Approximate values from a learned model for materials that may not exist (not calculations).

Compound	Space group	System	Theory	Remark	Result
As3La2Pd6	Pca2_1	(101) facet	ML-r2SCAN	-	surface energy 1.07 J/m²
amorphous Al52Se48 oxynitride with 20% N	-	-	ML-r²SCAN with HSE06's shift	a learned potential made the glass; this method failed a lab check	estimated Tauc gap 4.13 eV
orthorhombic MoO3(100) covered by cubic RuS2(100)	-	-	ML-r²SCAN+rVV10 with HSE06 band edges	-	valence offset (film less substrate) 1.89 eV
Cu17Mg7O24	Pmm2	-	ML-r2SCAN	-	electron effective mass 3.7 electron masses
amorphous As56Ge5Se29S10	-	-	ML-r²SCAN+D3	a learned potential made the glass	formation energy 0.01 eV/atom
Cl5KNa4	C2/m	-	ML-r²SCAN+rVV10	without LO-TO splitting	highest zone-center phonon 233 cm⁻¹
CuGaLa2S5	Cmc2_1	-	ML-HSE06	-	electronic permittivity 6.99
B32BrLi8Ti12	R-3m	-	ML-r2SCAN	-	bulk modulus 97 GPa
Al7O72V24Y	P-1	(001) facet, from the bulk band edges	ML-HSE06	-	ionization energy 9.01 eV
AlMgSe5YZn	P3m1	neutral vacancy on the Mg sublattice (VMg), in the magnesium-rich limit	ML-r2SCAN	-	formation energy 4.48 eV
amorphous 71.8CaO–28.2Na2O (mol%)	-	-	ML-r²SCAN+rVV10	a learned potential made the glass	Young's modulus 50.5 GPa
OSe2Ti2	I4/mmm	-	ML-r²SCAN+rVV10	-	bulk modulus 64 GPa